Rough figures, taken from calculations and perturbed at random

[approximate r2SCAN] BAs (space group F-43m), interstitial Co atom with charge 0, zinc-blende, unpaired electrons: 1: kinetic barrier to long-range diffusion (in all three dimensions) = 1.62 eV
[approximate HSE06] C (space group Fd-3m), Be on C's site next to O on C's site: reaction energy gain for Be_C(-1) + O_C(0) → Be_C–O_C(-1) = 5.07 eV
[approximate HSE06] zircon (ZrSiO4), complex of a Zr vacancy and interstitial H (remark: the host may rearrange around v_Zr–H_i(+1); the host may rearrange around v_Zr(0)): complex binding energy, v_Zr(0) + H_i(+1) → v_Zr–H_i(+1) = 1.83 eV
[approximate HSE06] baddeleyite (ZrO2), complex of chlorine on the oxygen site and a hydrogen atom at an interstitial site: binding energy (positive if they attract) (Cl_O(0) + H_i(-1) → Cl_O–H_i(-1)) = 0.48 eV
[approximate HSE06] bixbyite Y2O3, Hf on Y's site next to interstitial H: transition level below conduction band (0/-1) = 0.16 eV
[approximate HSE06] monoclinic HfO2 (space group P21/c), Sn-on-Hf substitution immediately neighbouring one N atom in place of a host O atom: binding energy with pair and constituents neutral = 0.71 eV
[approximate HSE06] bulk 2H-WS2, complex of a Cl_S substitution and a H_i interstitial: binding energy of the complex formed via Cl_S(0) + H_i(-1) → Cl_S–H_i(-1) = 0.79 eV
[approximate HSE06] wurtzite ZnO (space group P63mc), nearest-neighbor pair of Li in place of one Zn atom and Li at a Zn site (remark: a level of Li_Zn(0) may be missing; Li_Zn probably holds its hole too weakly here): fixed-charge binding energy (q = 0) = 0.25 eV
[approximate HSE06] 4H-SiC, interstitial O with one Ti atom in place of a host Si atom as its nearest neighbour: E(+1/0) − E_VBM = -0.03 eV
[approximate HSE06] α-Ge, Ga on the Ge sublattice directly beside Ga on the Ge sublattice: binding energy (positive if they attract) (Fermi level at mid-gap) = -0.7 eV
[approximate r2SCAN] Si (space group Fd-3m), diffusing Br interstitials, q = +1, diamond-cubic (remark: The program warned of excitonic_instability at the lowest form or on the highest hop, so an electronic state may not be the lowest; At the highest saddle the closed shell isn't the lowest electronic state; If the spin changes on the way, to 2 unpaired electrons, the barrier in r2SCAN in the smaller cell could be as low as 1.60 eV): migration energy (in all three dimensions) = 2.07 eV
[approximate HSE06] β-Si3N4, zirconium at a silicon site (remark: some electrons of Zr_Si(-2) may be the host's own): transition level below conduction band (-1/-2) = 0.45 eV